To the reader: each result here is what a machine-learned model estimates the named functional would give, not a calculation or measurement. Some random noise has been added.

According to ML-HSE06, the complex binding energy for neutral pair from neutral constituents (positive if bound) for the (Ni<sub>i</sub> + H<sub>i</sub>) complex in cubic calcium difluoride equals 1.3 eV.
[ML-HSE06] The pair dissociation energy (energy needed to split the neutral pair into isolated neutral defects) for an adsorbed boron atom and one niobium atom adsorbed on the sheet on neighbouring sites in ML WS₂ is 3.2 eV.
Note on F at an interstitial site complexed with Ni at an interstitial site in rhombohedral lanthanum aluminium oxide (R-3c, No. 167): E_bind for neutral defects (isolated defects minus complex) with ML-HSE06 is 3.8 eV.
Q: What is the ML-HSE06 binding energy (positive if they attract) (between neutral defects) for Mg on In's site next to O on P's site in zinc-blende InP (F-43m)? A: about 1.93 eV.
Using ML-HSE06, we find that the pair binding energy (neutral defects, energy released on pairing) for H on O's site next to interstitial Ag in MgO (Fm-3m) is about 5.4 eV.
